Properties predicted by machine learning (not calculations):

With ML-SCAN, we obtain for orthorhombic MgSiO₃ (Fddd) a formation energy of -3.01 eV/atom.

With ML-r2SCAN, we obtain for ZrTaRu2SbTe (P-4m2) a formation energy of -0.65 eV/atom.

Calculations on trigonal zirconium iron carbide (ZrFe₂C₃) (P3̄m1) with ML-r2SCAN yield a formation energy of -0.04 eV/atom.

With ML-r2SCAN+rVV10, we obtain for monoclinic lead gallium bromide (PbGa₂Br₈) (C2/m) a formation energy of -0.94 eV/atom.

Calculations on tetragonal Lu₃Si₆N₁₁ (P4bm) with ML-r2SCAN yield a formation energy of -1.49 eV/atom.

Calculations on tetragonal LaC₃N₅ (P4/nmm) with ML-r2SCAN yield a formation energy of -0.42 eV/atom.

Calculations on trigonal Fr₃₅P₃₆Br₃ (P3m1) with ML-r2SCAN yield a formation energy of -0.69 eV/atom.

With ML-r2SCAN+U, we obtain for NaAc3Mn2O9 (P-3m1) a formation energy of -2.96 eV/atom.